## film of TaS2 (0001) (P6_3/mmc) on LaN (100) (Fm-3m)
ML-r2SCAN+rVV10 results
remark: this method failed a lab check
ideal work of separation: 1.15 J m-2

## KRb2Ge3Au3O9 [C2/m]
ML-r2SCAN+rVV10 results
predicted energy gap: 1.85 eV

## GdSmRb2Si2S8 [R-3m]
ML-r2SCAN+rVV10 results
hole effective mass: 1.61 mₑ

## Sc7Mn7AgPd4Pt14 [P-6m2]
ML-DFT-r2SCAN results
plasma frequency: 2.70 eV

## Pt2GeSi [Pmn21]
ML-DFT-r2SCAN results
enthalpy of formation: -0.59 eV atom⁻¹

## Pd6Cu2Ag [Fmmm]
ML-DFT-r2SCAN results
enthalpy of formation: -0.05 eV atom⁻¹

## amorphous Sb67Ca8S17Te8
ML-r2SCAN+rVV10 results
remark: a learned potential made the glass
gravimetric density: 5.44 g/cm3

## TeCl3 [C2/c], Vac_Cl^{×} center, Cl-rich
ML-r2SCAN+U results
formation enthalpy: 1.31 eV